At the ML-DFT (r2SCAN) level, Ca$_{7}$LaGa$_{4}$Cu$_{12}$ (R$\bar{3}$m) shows a plasma frequency of 3.28 eV.
At the ML-DFT (r2SCAN) level, Li$_{6}$Ga$_{4}$O$_{9}$ (P2$_{1}$/c) shows a compression modulus of 80 GPa.
According to ML-DFT (r2SCAN), Cr$_{4}$GaSn$_{2}$As$_{2}$W$_{4}$ (Amm2) has a rigidity modulus of 65 GPa.
At the ML-DFT (r2SCAN) level, Ti$_{5}$Nb$_{2}$Mo$_{5}$ (C2/m) shows a formation energy per atom of -0.06 eV/atom.
According to ML-HSE06 + spin-orbit coupling, the junction between In$_{0.875}$Ga$_{0.125}$As and MgSe$_{0.9375}$Te$_{0.0625}$, strained to In$_{0.75}$Al$_{0.25}$As (001) (remark: this method failed a lab check) has a band offset VBM(In$_{0.875}$Ga$_{0.125}$As) − VBM(MgSe$_{0.9375}$Te$_{0.0625}$) of 1.50 eV.
At the ML-DFT (r2SCAN) level, Cl in Au at 600 K shows a grain boundary segregation free energy of -0.53 eV.
According to ML-DFT (r2SCAN), Mg$_{3}$Si$_{4}$O$_{10}$(O$_{2}$) (Cc) has a rigidity modulus of 30.7 GPa.
According to an ML model of the study of a defect (r2SCAN, against HSE06's band edges), the P$_{S}$ defect in Mn$_{2}$CdSiS$_{4}$ (Pc) (remark: further charges may be stable) has a defect formation energy E$_{f}$ (E$_{F}$ at midgap, most favorable chemical potentials) of 0.99 eV.
According to ML-r2SCAN and r2SCAN+rVV10, ZnInGaTe$_{2}$Se$_{2}$ (C2) has an ε(0) of 11.0.
At the ML model of a dielectric-dependent hybrid + spin-orbit coupling level, the junction between PbHf$_{0.75}$Ti$_{0.25}$O$_{3}$ and KTa$_{0.5}$Sb$_{0.5}$O$_{3}$, strained to KNbO$_{3}$ (001) (remark: this method failed a lab check) shows a band offset CBM(KTa$_{0.5}$Sb$_{0.5}$O$_{3}$) − CBM(PbHf$_{0.75}$Ti$_{0.25}$O$_{3}$) of 0.53 eV.
At the ML-r2SCAN+rVV10 level, Rh(001)/Li$_{2}$SiO$_{3}$(100) (remark: this method failed a lab check) shows a work of separation (WoS) of 0.76 J m-2.
According to ML-r2SCAN+rVV10 with HSE06 band edges, the tetragonal BaNb$_{7}$O$_{9}$(001)/GaSe(0001) (P6$_{3}$/mmc) interface (remark: this method failed a lab check) has an n-SBH of 0.06 eV.
According to ML-r2SCAN+rVV10, Zn(0001)/Ti-ended Ti$_{5}$Si$_{3}$(0001) (remark: this method failed a lab check) has a work of separation (WoS) of 2.69 J m-2.
According to ML-r2SCAN+rVV10, the (001) surface of TlGe3SbSe5 (Cm) has a specific surface energy of 0.27 J m-2.
At the ML-r2SCAN with HSE06 band edges level, La on Sr's site in Sr4RhTaO8 (Cmmm) (remark: further charges may be stable) shows a (+1/0) defect level above the top of the valence band of 2.91 eV.
At the ML-DFT (r2SCAN) level, cubic AgNbO$_{3}$ shows a predicted bandgap of 1.74 eV.
At the ML-DFT (r2SCAN) level, TaTi$_{8}$Mo$_{7}$Pt$_{16}$ (Cmme) shows a formation energy per atom of -0.76 eV/atom.
At the ML-DFT (r2SCAN) level, non-crystalline Zr–Cu–P (72 at.% Zr, 21 at.% Cu and 7 at.% P) (remark: a learned potential made the glass) shows a volumetric mass density of 6.74 g cm⁻³.
At the ML-HSEsol level, CuSn$_{2}$GaTe$_{4}$ (I$\bar{4}$) shows an ε(0) of 24.6.
At the ML-DFT (r2SCAN) level, Ag3Zr2F14 (P-1) shows a conduction-band effective mass of 7.8 m_0.
According to ML-hybrid DFT (HSE06), the (10-1) surface of Ra2SiO4 (P21/c) (from the bulk band edges) has a valence band maximum below the vacuum level of 5.49 eV.
At the ML-HSE06 + spin-orbit coupling level, the junction between In$_{0.0625}$Al$_{0.9375}$As$_{0.0625}$P$_{0.9375}$ and Al$_{0.375}$Ga$_{0.625}$P, strained to InP (001) (remark: this method failed a lab check) shows a band offset CBM(Al$_{0.375}$Ga$_{0.625}$P) − CBM(In$_{0.0625}$Al$_{0.9375}$As$_{0.0625}$P$_{0.9375}$) of 0.06 eV.
At the ML-DFT (r2SCAN) level, Mn3Ag4Pd13Rh6 (P4/mmm) shows a rigidity modulus of 62 GPa.
At the ML-DFT (r2SCAN) level, Zr$_{2}$V$_{4}$Zn$_{3}$N$_{3}$ (C2/c) shows a rigidity modulus of 111 GPa.